Predictions of a model fitted to DFT for real and hypothetical materials

[ML-r2SCAN meta-GGA] LaYAl7Ga (space group I212121): smallest principal value of unscreened ħω_p = 3.4 eV
[ML-r2SCAN meta-GGA] scandium chromium copper germanide Sc9Cr2Cu12Ge13 (space group P42/m, #84): interband ε2 at 1 eV = 29
[ML-r2SCAN meta-GGA] Nb2MgCo intermetallic (space group P4/mmm, #123): ⟨ε2^inter⟩ (800–2500 nm) = 39
[ML-r2SCAN meta-GGA] Hf2Pd3Cu4 (space group C2/m): C66 = 87 GPa
[ML-r2SCAN meta-GGA] As1 S1 Sc1 (space group I4/mmm, #139): DOS(EF) = 0.12 per eV per atom
[ML-r2SCAN+U] rhenium zirconium tin oxide ReZrSnO6 (space group P42nm, #102): Debye temperature from the mean phonon frequency = 707 K
[ML-r2SCAN meta-GGA] Dy4RhCd (space group F-43m): λ_dip (reflectance) = 677 nm
[ML-r2SCAN meta-GGA] Sr2Ca2Zn5Cu4 intermetallic (space group I-4m2, #119): interband ε2 at 1.5 eV = 17
[ML-r2SCAN+rVV10 with HSE06 band edges] I4/mmm calcium peroxide (001) contacted by Pm-3m ruthenium aluminide (111) (remark: this method failed a lab check): EF − Ev at the interface = 1.7 eV
[ML-r2SCAN+rVV10 with HSE06 band edges] gold niobium telluride Au3NbTe4 (space group P-43m, #215), substitutional S impurity at the Te site (STe) (remark: further charges may be stable): transition level ε(+/0) measured down from the CBM = 1.8 eV
[ML-r2SCAN meta-GGA] SrRh2Pb2 intermetallic (space group C2/m, #12): mass density = 10 g/cc
[ML-r2SCAN+U] yttrium beryllium nickel oxide Y2BeNiO6 (space group R-3, #148): stabilisation energy of the electron polaron = 133 meV
[ML-r2SCAN meta-GGA] CsIn4Ga3 intermetallic (space group P4/mbm, #127): DOS(EF) = 0.33 per eV per atom
[ML-r2SCAN meta-GGA] ZrAgIrGa intermetallic (space group I-4m2, #119): C66 = 69 GPa
[ML-r2SCAN meta-GGA] Ga1 O2 Si1 Ti4 (space group P-6m2, #187): reflectivity for light of wavelength 650 nm = 56 %
[ML-r2SCAN+rVV10] As2 S5 Sn2 (space group P-3m1, #164): c-axis hole effective mass = 0.9 m0